1. Y₇InV₈O₃₂ [I-4]: ML-DFT (r2SCAN) (remark: without LO-TO splitting) ω_max(Γ) 893 cm^-1
2. germanium-arsenic-antimony glass (63 at.% Ge, 26 at.% As and 11 at.% Sb): ML-r²SCAN+rVV10 (remark: a learned potential made the glass) E-modulus 58 GPa
3. Ag(111) on RuSi(110) (caesium chloride structure): ML-r²SCAN+rVV10 (remark: this method failed a lab check) separation work 2.35 J m-2
4. Sb₂O₃ (100) covered by Cd (0001): ML-r²SCAN+rVV10 (remark: this method failed a lab check) separation work 0.25 J m-2
5. Zn0.5Cd0.5Se/In0.75Al0.25As on InP(001): ML-HSE06 + spin-orbit coupling (remark: this method failed a lab check) conduction band offset ΔEc (positive if lower in Zn₀.₅Cd₀.₅Se) -0.05 eV
6. FeNi₃Pt₄ [I4/mmm]: ML-DFT (r2SCAN) ħω_p 5.82 eV
7. ZrRu2 on GaN(0001): ML-DFT (r2SCAN) interfacial energy 0.52 J m-2
8. TmHf₂O₄N [P4/mmm], (102) slab, from the bulk band edges: ML-DFT (r2SCAN) (remark: 4f levels left out) ionisation energy 5.27 eV